Machine-learning estimates for materials that may not exist (not first-principles results):

Crystal, Symmetry, Method, Remark, Result
Sn4Ge2H6C4O3, C2/c, ML-r²SCAN+rVV10, -, conduction-band effective mass 0.67 m_e
Ra2ZnUO6, C2/c, ML-HSE06 hybrid DFT, -, clamped-ion dielectric permittivity ε(∞) 4.03
"amorphous Te-Se-Ge-Si (37 at.% Se, 11 at.% Ge and 3 at.% Si, balance Te)", -, ML-r²SCAN+rVV10, a learned potential made the glass, mass density ρ_m 4.95 g cm⁻³
Sr2NiAuAs2, P-6m2, ML-r2SCAN meta-GGA, -, ρ(300 K) 27.4 μΩ·cm
Hf3AlC, Cmcm, ML-r2SCAN meta-GGA, -, plasma energy 4.08 eV
Ba7Sr5W4N16, P2_1, ML-r2SCAN meta-GGA, -, hole eff. mass 11.1 m_e
AgPt4Te8, F-43m, ML-r²SCAN+rVV10, -, E_f -0.29 eV/atom
monolayer PdSe2 on RhTe2, -, ML-r²SCAN+rVV10, -, ideal work of separation (unrelaxed) 0.33 J m-2